# ML estimates for real and hypothetical materials (not first-principles results)

A (012)-oriented surface of TiSc$_{2}$Se (Pmmn, No. 59) was studied in ML-r²SCAN, where its surface energy equals 1.12 J/m².
Within ML-r²SCAN+rVV10, MoP$_{2}$(010) on MnO$_{2}$(110) (remark: this method failed a lab check) is found to have a work of separation of 1.82 J/m².